an ML model of a dielectric-dependent hybrid with spin–orbit coupling predicts that the AgTaO3/CaZrO3 heterojunction, coherently strained to (001)-oriented Ba0.5Ca0.5TiO3 (remark: this method failed a lab check) has a valence-band edge of AgTaO3 above that of CaZrO3 of 1.03 eV.
an ML model of a dielectric-dependent hybrid with spin–orbit coupling predicts that the PbHfO3/BaSn0.25Ti0.75O3 heterojunction, coherently strained to (001)-oriented KTaO3 (remark: this method failed a lab check) has a valence-band edge of PbHfO3 above that of BaSn0.25Ti0.75O3 of 0.82 eV.
an ML model of a dielectric-dependent hybrid with spin–orbit coupling gives the PbHfO3/PbTiO3 heterojunction, coherently strained to (001)-oriented BiInO3 (remark: this method failed a lab check) a valence-band edge of PbHfO3 above that of PbTiO3 of -0.20 eV.
an ML model of a dielectric-dependent hybrid with spin–orbit coupling predicts that BaZrO3/LaLuO3 on Ba0.5Sr0.5ZrO3(001) (remark: this method failed a lab check) has a valence-band edge of BaZrO3 above that of LaLuO3 of -0.62 eV.
an ML model of a dielectric-dependent hybrid with spin–orbit coupling predicts that the β-(Al0.375Ga0.625)2O3/β-Al0.75In0.25GaO3 heterojunction, coherently strained to (010)-oriented β-Al0.25Ga1.75O3 (remark: this method failed a lab check) has a valence-band edge of β-Al0.75Ga1.25O3 above that of β-Al0.75In0.25GaO3 of 0.00 eV.
an ML model of a dielectric-dependent hybrid with spin–orbit coupling gives BiAl0.75Y0.25O3/K0.5Ag0.5Ta0.5Nb0.5O3 on BaZr0.75Ti0.25O3(001) (remark: this method failed a lab check) a valence-band edge of BiAl0.75Y0.25O3 above that of K0.5Ag0.5Ta0.5Nb0.5O3 of 0.12 eV.
an ML model of a dielectric-dependent hybrid with spin–orbit coupling predicts that the β-Al0.25In0.25Ga1.5O3/β-(In0.25Ga0.75)2O3 heterojunction, coherently strained to (001)-oriented β-Al0.5Ga1.5O3 (remark: this method failed a lab check) has a valence-band edge of β-Al0.25In0.25Ga1.5O3 above that of β-In0.5Ga1.5O3 of -0.13 eV.
an ML model of a dielectric-dependent hybrid with spin–orbit coupling predicts that the SrSnO3/PbZr0.75Sn0.25O3 heterojunction, coherently strained to (001)-oriented SrZr0.5Hf0.5O3 (remark: this method failed a lab check) has a valence-band edge of SrSnO3 above that of PbZr0.75Sn0.25O3 of -1.27 eV.